# Learned estimates of DFT results for materials that may not exist

We ran ML-DFT-r2SCAN on a-SiO2/a-HfO2 (oxide layer: 50% Lu + 50% Nb) (remark: a learned potential made the glass; this method failed a lab check; the HfO2 is largely crystalline) and found that its threshold shift is -0.066 V. We ran ML-DFT-r2SCAN on a stack with Tl oxide between amorphous SiO2 and amorphous HfO2 at a coverage of 10.9×10¹⁴ cations/cm² (remark: a learned potential made the glass; this method failed a lab check; the HfO2 is largely crystalline) and found that its threshold shift is -1.157 V. We ran ML-DFT-r2SCAN on a-SiO2/a-HfO2 (oxide layer: 75% In + 25% B) (remark: a learned potential made the glass; this method failed a lab check; the HfO2 is largely crystalline) and found that its threshold shift is -0.133 V. When a-SiO2/a-HfO2 (oxide layer: 75% P + 25% Al) is calculated with ML-DFT-r2SCAN (remark: a learned potential made the glass; this method failed a lab check; the HfO2 is largely crystalline), the threshold shift is -0.281 V.